Properties predicted by machine learning for possibly hypothetical materials.

We ran ML-HSE06 on the (001) surface of YBiOSe2 (space group P4/nmm) (from the bulk band edges) and found that its ionization energy is 5.55 eV.